Estimates for ideal, clean interfaces

Compound; Theory; Remark; Separation work [J/m²]
R3̄m Ba₃V₂O₈(011̄2) with a C2/c Cu₆Sn₅(100) overlayer; ML-estimated r2SCAN+rVV10; this method failed a lab check: work of separation; 0.6
P63/mmc Re(0001) on Pnma BiF3(101); ML-estimated r2SCAN+rVV10; this method failed a lab check: work of separation; 1